formula; space group; method; result
Ti2AuFe; #123; ML-r²SCAN; unscreened plasma frequency 4.38 eV
U2CeLi6B6; #147; ML-r²SCAN; unscreened plasma frequency 1.77 eV
La4Ag2C; C2/m; ML-r²SCAN; unscreened plasma frequency 2.45 eV
AlGaZrSi; #119; ML-r2SCAN, from the Fermi surface; average unscreened plasma frequency 4.18 eV
Ga3SrBa2; #123; ML-r²SCAN; unscreened plasma frequency 4.42 eV
Ag8ZnSc2; #123; ML-r²SCAN; unscreened plasma frequency 4.47 eV
Pt2NiGa4Zn4; #12; ML-r²SCAN; unscreened plasma frequency 5.51 eV
ScReAl; P-31m; ML-r²SCAN; unscreened plasma frequency 3.24 eV
Sn3Nb8Mo; P3m1; ML-r²SCAN; unscreened plasma frequency 2.75 eV
Sr2Ge3; #193; ML-r²SCAN; unscreened plasma frequency 3.27 eV
Ni13La3B2; #191; ML-r²SCAN; unscreened plasma frequency ωp from the r²SCAN functional 2.59 eV
Ga4AuTi5; #123; ML-r²SCAN; unscreened plasma frequency 3.88 eV
Ir2Cu7Al14Ba9; #156; ML-r²SCAN; unscreened plasma frequency 2.44 eV
SnCu4; #87; ML-r²SCAN; unscreened plasma frequency 7.80 eV
ZnPt5Mg6; #71; ML-r²SCAN; unscreened plasma frequency 6.24 eV
Ir2SrBa3; #12; ML-r2SCAN+rVV10; unscreened plasma frequency 1.83 eV
Mg3InZr5; #8; ML-r²SCAN; unscreened plasma frequency 2.23 eV
InPt2VC; #123; ML-r²SCAN; unscreened plasma frequency 3.45 eV
Ru3TaLa2; #65; ML-r²SCAN; unscreened plasma frequency 4.19 eV
Ir3ZrB2; #191; ML-r²SCAN; unscreened plasma frequency 4.96 eV
Al3Pt4La; #166; ML-r²SCAN; unscreened plasma frequency 4.69 eV
RuRh6; #12; ML-r²SCAN; unscreened plasma frequency 8.01 eV
Sn4AgSr; #11; ML-r²SCAN; unscreened plasma frequency 4.53 eV
Pt2TaTi5; #115; ML-r²SCAN; unscreened plasma frequency 3.02 eV